Machine-learning estimates, not calculations

Tl(0001) on WSi2(110) (molybdenum disilicide structure)
functional: ML-estimated r2SCAN+rVV10
remark: this method has passed no lab check, and failed one on pairs that react
ideal work of separation (W_sep): 1.51 J/m2

TaGe₂ (101̄0)/Hf₅Al₃N (101̄0) stack
functional: ML-estimated r2SCAN+rVV10
separation work: 3.01 J/m2

Hf₃Ge (100)/Bi₂SiO₅ (100) stack
functional: ML-estimated r2SCAN+rVV10
remark: this method failed a lab check: work of separation
separation work: 4.44 J/m2

Cs₂P₃ (111)/cubic GaN (110) stack
functional: ML-estimated r2SCAN+rVV10
separation work: 0.52 J/m2